Surrogate-model predictions

gallia (Ga₂O₃) [C2/m], Heᵢ migration, β-phase, neutral; ML-HSE06; migration barrier: 0.54 eV